Estimates for ideal, clean interfaces

molybdenum diboride (01-12) [R-3m] on top of Nb2Se(100) [C2/m] by estimated r2SCAN+rVV10 -> work of separation 2.76 J/m²
gold(111) [Fm-3m] on top of AlInN2(100) [Pmc21] [wurtzite (11-20)] by estimated r2SCAN+rVV10 (remark: this method failed a lab check: work of separation) -> work of separation 1.64 J/m²
P21 HfZrO4(10-2) [ferroelectric hafnia (210)] on Pmc21 ScAlN2(100) [wurtzite (11-20)] by estimated r2SCAN+rVV10 -> work of separation 1.97 J/m²
Ca3BiN(100) [Pm-3m] on top of osmium monosilicide (100) [P213] by estimated r2SCAN+rVV10 -> work of separation 2.48 J/m²
zirconia(110) [Fm-3m] on top of MgPdF6(01-12) [R-3] by estimated r2SCAN+rVV10 -> work of separation 1.02 J/m²
anatase-structured titanium dioxide (001)/cadmium(0001) interface by estimated r2SCAN+rVV10 (remark: this method failed a lab check: a work of adhesion's change between two substrates) -> work of separation 0.53 J/m²
I-42d ZnSnAs2(100) on P4/nmm BaHfN2(001) by estimated r2SCAN+rVV10 -> work of separation 1.11 J/m²
aluminum(111) [Fm-3m] on top of zirconia(111) [Fm-3m] by estimated r2SCAN+rVV10 (remark: this method failed a lab check: work of separation) -> work of separation 1.03 J/m²
Fm-3m Li2O(111) on I4/mmm K2HgO2(001) by estimated r2SCAN+rVV10 -> work of separation 0.39 J/m²
YCu5(10-10) [P6/mmm] on top of cobalt distannide (101) [I4/mcm] by estimated r2SCAN+rVV10 -> work of separation 2.29 J/m²
iridium monosilicide (101) [Pnma] on top of iridium(110) [Fm-3m] by estimated r2SCAN+rVV10 -> work of separation 4.47 J/m²
gold(110) [Fm-3m] on top of trititanium aluminide (20-21) [P63/mmc] by estimated r2SCAN+rVV10 -> work of separation 3.78 J/m²